These calculated values have been blurred a little, so none is exact.

The predicted pair binding energy (positive means attraction) for Fermi level at the valence band maximum for P on Si's site next to Y on Hf's site in HfSiO4 (I41/amd), using approximate hybrid DFT (HSE06), is about 0.12 eV.
Entry for diffusion of the Mg_Al-Va_Al complex in fcc Al: approximate DFT (r2SCAN) vacancy formation energy E_f = 0.9 eV.
The pair binding energy (positive means attraction) for F_O⁺ + Li_Zn⁻ → (F_O-Li_Zn)⁰ obtained with approximate PBE0 for the Li-F pair (LiZn–FO) in ZnGaInO₄ (P2/m, atomically ordered alloy) is 0.37 eV.
Density functional theory with approximate DFT (r2SCAN) puts the energy of segregation to the interface from within GaAs for Al- or Ga-site Mn at the Al₀.₂₅Ga₀.₇₅As-on-GaAs(001) interface (at a coverage of 1.56 × 10¹⁴ atoms cm⁻²) at 0.1 eV.
For the Cu-Zr pair (Cuᵢ–Zr_Hf) in monoclinic HfO₂ (P2₁/c), the (2+/3+) level relative to the valence band maximum expected from approximate PBE0 is about 1.05 eV.
The metastable (3-/2-) level relative to the valence band maximum for Sr on Hf's site next to Y on Hf's site in HfZrO4 (Pc, an ordered alloy), according to approximate DFT (r2SCAN), is about 0.46 eV.
What does approximate DFT (r2SCAN) give for the energy of segregation to the interface from within In₀.₅Ga₀.₅As of interstitial Cu at the In₀.₅Al₀.₅As/In₀.₅Ga₀.₅As(001) interface (at a coverage of 0.72 × 10¹⁴ atoms cm⁻²)? -0.06 eV.
Our approximate r2SCAN with HSE06 band edges estimate of the ΦBp for Fe₃Al in contact with amorphous SiO₂ (remark: a learned potential made the glass; doubtful) is 5.52 eV.
For C migration by the interstitial mechanism in ZnO (P63mc, wurtzite, charge +2), we find the approximate DFT (r2SCAN) migration energy in the (0 0 1) plane to be about 1.4 eV.
Within approximate r2SCAN+rVV10 with HSE06 band edges, the valence band offset ΔEv (positive if lower in HfSe₂) for HfSe2 on BiTeI (remark: this method failed a lab check: barrier for holes) comes to -0.69 eV.
For Ba₃Al in contact with amorphous HfO₂ (remark: a learned potential made the glass), approximate DFT (r2SCAN) gives the unrelaxed interfacial separation energy per unit area as 2.67 J/m^2.
Approximate HSE06+SOC puts the valence band offset ΔEv (positive if lower in Al₀.₅Ga₀.₅As₀.₄₃₇₅Sb₀.₅₆₂₅) for AlAs/Al0.5Ga0.5As0.4375Sb0.5625 on In0.4375Ga0.5625As(001) at about -0.76 eV.
The approximate hybrid DFT (HSE06) pair binding energy (positive means attraction) for Fermi level at the valence band maximum for the H-C pair (Hᵢ–C_As) in zinc-blende AlAs (F4̄3m) is 0.6 eV.
In the approximate HSE06+SOC description of the Se-for-Si substitution in layer 5 of a-Ti₀.₅₀(Si,Ge)0.50/Si₀.₅Ge₀.₅ interface sample 13 (site 2, NN: 1 Ge + 3 Si), the change in electron Schottky barrier height is -0.7 eV.
The value we adopt for the approximate DFT (r2SCAN) upper-bound migration barrier for 3D percolation of Zr migration by the interstitial mechanism in Al2O3 (R-3c, corundum, charge +2) is 3.3 eV.
Modelling crystalline Hf₃Ta in contact with amorphous HfO₂, with 7 O/nm² at the interface (remark: a learned potential made the glass) with approximate DFT (r2SCAN), one finds that the unrelaxed interfacial separation energy per unit area is 3.05 J/m^2.
We consider Na(110) on B-ended TiB2(0001) (aluminium diboride structure), for which the approximate r2SCAN+rVV10 work of interfacial separation per unit area is 2.47 J/m^2.
The segregation energy with respect to a bulk site obtained with approximate HSE06+SOC for B for Ge in the film (site 24, with 7 Ti as neighbours) at a contact of amorphous Ti0.50(Si,Ge)0.50 on Si0.5Ge0.5, wide sample 6 is 0.26 eV.
